(10-10) Rb3P2Br9 surface in P63/mmc, no. 194, from the bulk band edges | ML-r2SCAN+rVV10 | ionization potential (IP) 5.52 eV
(112) CaH2As2O7 surface in C2/c, no. 15, from the bulk band edges | ML-HSE06 | ionization potential (IP) 8.99 eV